Properties predicted by machine learning for known or invented materials (not simulated directly)

ML-HSE06 + SOC gives Al0.9375Ga0.0625As0.9375Sb0.0625/In0.125Al0.875As0.375P0.625 on Ge(110) (remark: this method failed a lab check) a valence band offset (Al$_{0.9375}$Ga$_{0.0625}$As$_{0.9375}$Sb$_{0.0625}$ relative to In$_{0.125}$Al$_{0.875}$As$_{0.375}$P$_{0.625}$) of 0.38 eV.

ML-r²SCAN gives a NbRh/InP (001) stack an interface energy of 0.01 J/m^2.

ML-r²SCAN predicts that Ni$_3$In$_2$Ge$_2$ in P2$_1$/m, monoclinic has a shear modulus of 43.4 GPa.

ML-r2SCAN+rVV10 gives the FrCu$_7$ (100) surface in C2/m, monoclinic an E$_{vac}$ − E$_F$ of 2.12 eV.

ML-r²SCAN gives Bi on InGaP2(001) an interface energy of 0.58 J/m^2.

ML-r²SCAN predicts that BiAg$_2$Mg$_2$GaTe$_2$O$_{12}$ in I4$_1$/acd, tetragonal (temperature: 300) has a direction-averaged phonon thermal conductivity of the isotopically pure crystal at 300 K from the Boltzmann transport equation with r2SCAN of 1.72 W/mK.

ML-r²SCAN predicts that Ca$_3$Hf$_8$Al$_2$Fe$_2$Si$_6$ in Cmc2$_1$, orthorhombic has an E$_f$ of -0.56 eV atom⁻¹.

ML-r2SCAN+rVV10 gives indium phosphorus aluminum gallium oxide glass (In$_{0.8}$P$_{0.08}$Al$_{0.07}$Ga$_{0.05}$O$_{1.58}$) (remark: a learned potential made the glass) a gravimetric density of 6.25 g/cm3.

ML-r2SCAN+rVV10 predicts that a dilute Ga solute in Sb in R-3m has a solution enthalpy referenced to the pure solute element of 0.24 eV.

ML-r²SCAN predicts that MgAl$_4$As$_4$S in R3m, rhombohedral has an estimated E$_{gap}$ of 1.98 eV.

ML-r2SCAN on a learned potential's paths predicts that migration of the Ba interstitial in barium calcium tantalate in P6$_3$/mmc, hexagonal (ion charge: 2, path: the easiest) has a diffusion barrier of 0.53 eV.

ML-HSE06 + SOC gives the AlAs$_{0.9375}$P$_{0.0625}$–In$_{0.4375}$Ga$_{0.5625}$P heterointerface, pseudomorphic on In$_{0.9375}$Ga$_{0.0625}$P(001) (remark: this method failed a lab check) a conduction band offset (In$_{0.4375}$Ga$_{0.5625}$P relative to AlAs$_{0.9375}$P$_{0.0625}$) of -0.06 eV.